Values estimated by a neural network for materials that may not exist (not calculations).

At the ML-r2SCAN+rVV10 level, HfCuRuS5 (R-3c, no. 167) shows an elastic shear modulus of 28.1 GPa.
At the ML-r2SCAN meta-GGA level, a dilute Te solute in W (Pm-3n) shows a solution enthalpy referenced to the pure solute element of 3.04 eV.
At the ML-r2SCAN+rVV10 level, a La2Sn2O7 (100) (Fd-3m)/Y6WO12 (01-12) (R-3) stack (remark: this method failed a lab check) shows an ideal work of separation (W_sep) of 2.63 J/m².
According to ML-r2SCAN with HSE06 band edges, Pa vacancy in GaPaO4 (C2/m) (in the growth that favours it most) (remark: further charges may be stable) has a formation energy ΔEf with the Fermi level at the center of the bandgap of 5.54 eV.
At the ML-HSE06 hybrid DFT level, NaAlBi (P-31m, no. 162) shows a predicted band gap of 0.00 eV.
At the ML-r2SCAN+U level, Sr2NiF8 (C2/m, no. 12) (remark: without LO-TO splitting) shows a maximum zone-center phonon frequency (no LO-TO splitting) of 664 cm-1.
According to ML-r2SCAN meta-GGA, LaYRu4Si4 (P-3m1, no. 164) has a Drude plasma energy ħΩ_p of 4.03 eV.
According to ML-HSE06 with spin–orbit coupling, In0.125Ga0.875As/Si0.125Ge0.875 on Si(001) (remark: this method failed a lab check) has a conduction band offset ΔEc (positive if lower in the first layer) of 0.07 eV.
According to ML-r2SCAN with HSE06 band edges, Ni on Mo's site in GaNbMoO7 (P3m1) (in the growth that favours it most) (remark: further charges may be stable) has a formation energy ΔEf with the Fermi level at the center of the bandgap of 4.68 eV.
According to ML-r2SCAN+rVV10, melt-quenched amorphous Si0.7Ca0.25Zr0.05O0.75N0.67 (remark: a learned potential made the glass) has an elastic modulus of 122 GPa.
According to ML-r2SCAN+rVV10 with HSE06 band edges, the strontium vacancy (V_Sr) in SrAgSb (P6_3/mmc, no. 194) (at the defect's most favorable μ limit) (remark: further charges may be stable) has a formation energy ΔEf with the Fermi level at the center of the bandgap of 0.11 eV.
At the ML-r2SCAN+rVV10 level, BeSeS3F2 (I-42m, no. 121) shows an E_f of -1.22 eV/atom.